{"compound": "Sb2As2S9", "space_group": "I-43m", "system": "(110) surface", "method": "ML-r2SCAN+rVV10", "ionization energy [eV]": 5.95}
{"compound": "FeGe16Si6O44(PO4)", "space_group": "C2", "system": "(100) surface", "method": "ML-r2SCAN", "ionization energy [eV]": 7.04}
{"compound": "SnIn2Se", "space_group": "I-42d", "system": "(110) surface", "method": "ML-r2SCAN", "ionization energy [eV]": 4.72}
{"compound": "CaGa2F8", "space_group": "C2/m", "system": "(001) surface", "method": "ML-r2SCAN", "ionization energy [eV]": 9.77}